Estimates, from a fitted model

For each compound: ML-estimated band gap [eV]; ML-estimated volume per atom [Å³]; ML-estimated Young modulus [GPa]; ML-estimated enthalpy of formation [eV/atom]
NaAuZnS2 | 2.56 21.3 42.7 -0.77
Ba0.86Hg0.14Se [R3m] | 2.57 33.6 54 -2.0
Ba2.94Ca0.06P2 | 1.09 34.6 42.5 -1.2
Cu0.8Co0.2CSN | 2.93 17.12 41.1 0.11
Hg0.1Ba0.9Mn2Sb2 | 0.35 28.0 53 -0.59
Rb3Si3Bi3WSe14 | 1.45 29.0 31.4 -0.66
Rb3Nb3Ge2Se13 [P-62m] | 1.30 28.4 32.6 -0.9
Cs2NaTl0.7In0.3Cl6 | 3.55 29.6 25.2 -1.8
Lu0.69Er0.31VO4 | 3.65 13.00 144 -3.1
Ba3Lu2La4O12 | 4.85 16.89 138 -3.6
Ca2CrSbO6 [P21/c] | 2.57 11.42 230 -2.6
Cu0.03Sr0.97PdTeO6 | 1.87 13.86 117 -1.5
Cs3MnO5 | 1.88 21.7 25.5 -1.7
Al2Sr3As4 [C2/c] | 1.57 26.7 73 -1.1
RbAg5Se0.12S2.88 | 1.21 22.5 33.3 -0.38
Rb8SnS6 | 2.72 33.9 21.0 -1.3
Ca2SSe | 4.13 24.6 92 -2.4
Zn2NF | 3.28 13.10 109 -1.1
K2Ca3Ge4B4O18 | 5.21 12.35 117 -2.6
Ba1.8Ge1.2Ta2Se9 [P21/c] | 1.51 27.8 40.6 -1.1
SrMg2Bi2 | 0.44 31.6 59 -0.68
Cu3S2Pb2 | 1.03 19.69 45.3 -0.27
FeHf0.75Sn0.25Se3 | 0.65 22.5 58 -0.9
Ga0.4In0.6P [F-43m] | 1.83 23.2 102 -0.42